According to ML-r²SCAN, Ba3Zn3Ni8Sb4P3 [R-3m] has a plasma frequency of 3.03 eV.

At the ML-r²SCAN level, α-Ga2O3(0001) contacted by Zr3Cu4Si2 shows an interface energy of -3.09 J/m².

According to ML-r2SCANh, Y4Sc2Ta4Ge5 [P21] has a formation energy of -0.70 eV/atom.

According to ML-r2SCAN with hybrid band edges, an Al2Mg2O5 gate dielectric on indium phosphide (remark: a learned potential made the glass; this method failed a lab check) has an electron barrier of 2.51 eV.

At the ML-r2SCAN+rVV10 level, osmium(0001) in contact with dinickel silicide (210) (Co2Si structure) (remark: this method failed a lab check) shows a work of separation of 4.68 J/m².

According to ML-GGA-PBEsol, Zn8Ge [I4/mmm] has a phonon-limited resistivity at 300 K of 7.2 μΩ cm.

According to ML-r²SCAN, amorphous Si59Mg41 oxynitride with 39% N (remark: a learned potential made the glass) has a formation energy of -2.15 eV/atom.

According to ML-HSE06+SOC, the GaAs0.5P0.5/Si0.5Ge0.5 interface, strained to Ge (001) (remark: this method failed a lab check) has an electron barrier from the first layer into the second of -0.46 eV.

At the ML-r²SCAN level, Ba3Ca2AlV4BiO18 [P21] (remark: without LO-TO splitting) shows a highest zone-center phonon frequency of 945 cm-1.

According to ML-r2SCAN+rVV10, IOF3 [P212121] has a shear modulus of 12.8 GPa.

According to ML-r2SCAN+rVV10 with HSE06 band edges, PdCu3(111)/potassium telluride (111) (remark: this method failed a lab check) has an electron barrier of 0.51 eV.

At the ML-r2SCAN+rVV10 with HSE06 band edges level, dicobalt boride (101)/yttrium orthosilicate (11-1) (remark: this method failed a lab check) shows an electron barrier of 2.54 eV.

At the ML-r²SCAN level, the (10-11) surface of Ga2Zn5 [P63/mmc] shows a surface energy of 0.65 J/m2.

At the ML-r2SCAN with HSE06 band edges level, bromine at the oxygen position (Br_{O}) in LaV3O9 [P21/m] (in the growth limit that most favours this defect) (remark: further charges may be stable) shows a formation energy with Fermi level in mid gap of 1.16 eV.

According to ML-r2SCAN+rVV10 with HSE06 band edges, silver(111)/bismuth oxytelluride (101), coincidence cell 3 (remark: this method failed a lab check) has an electron barrier of -0.50 eV.

At the ML-r2SCAN+rVV10 level, K6PdI4 [R-3c] shows a shear modulus of 6.5 GPa.

At the ML-r²SCAN level, Ta3V3Pt2 [P6/mmm] shows a bulk modulus of 232 GPa.

According to ML-HSE06+SOC, GaSb/In0.0625Al0.375Ga0.5625As0.1875Sb0.8125 on GaSb(001) (remark: this method failed a lab check) has a hole barrier from the first layer into the second of 0.22 eV.

According to ML-r²SCAN, Br in Cu at 500 K has a free energy of segregation to grain boundaries of -1.15 eV.

According to ML-r²SCAN, the (110) facet of SrMgPtO4 [Pnma] has an ionization energy of 4.10 eV.

At the ML-r2SCAN+rVV10 level, C5H6AgNO3 [P21] shows a formation energy of -0.39 eV/atom.

At the ML-HSE level, Ge12H8I2N2O2Ru [Pc] shows a predicted band gap of 1.79 eV.

At the ML-r2SCAN with HSE06 band edges level, SiGe(110) contacted by nickel antimonide (remark: this method failed a lab check) shows an electron barrier of 0.73 eV.

According to ML-r²SCAN, amorphous SiO2-Nb2O5-P2O5 (molar ratio 83.7:9.3:7) (remark: a learned potential made the glass) has a static dielectric constant of 5.14.

According to ML-r²SCAN, LaSnF7 [I-4] (at 300 kelvin) has an isotopically pure lattice thermal conductivity of 1.41 W/(m K).

According to ML-HSE, the (010) facet of MgZnO2 [Pna21] (from the bulk band edges) has an ionization energy of 7.09 eV.

At the ML-r²SCAN level, GeAs2Te4 [P-1] (temperature: 300) shows a mean lattice thermal conductivity with one isotope of each element at 300 K by the Boltzmann equation in r2SCAN of 0.79 W/(m K).

According to ML-GW (G0W0@r2SCAN), Bi4MgS7 [Cm] has a predicted band gap of 1.61 eV.

According to ML-RPBE, the (0001) facet of ScZrCS [P-3m1] has an adsorption energy of OH by RPBE of -2.03 eV.

According to an ML model of a dielectric-dependent hybrid+SOC, the β-Al0.75Ga1.25O3/β-AlIn0.5Ga0.5O3 interface, strained to β-Al0.75In0.5Ga0.75O3 (010) (remark: this method failed a lab check) has a hole barrier from the first layer into the second of 0.12 eV.

According to ML-r2SCAN+rVV10, Na(BF4)F2 [C2/m] has a predicted band gap of 3.55 eV.

At the ML-r2SCAN0 level, Al4Si3O12 [I4122] shows an electronic permittivity of 2.65.